1. Sn(101) contact to 1L BiOBr: ML-r2SCAN+rVV10 with HSE06 band edges (remark: this method failed a lab check) electron barrier -0.35 eV
2. monolayer ZrS3 on Sb(0001): ML-r2SCAN+rVV10 with HSE06 band edges (remark: this method failed a lab check) electron barrier 0.13 eV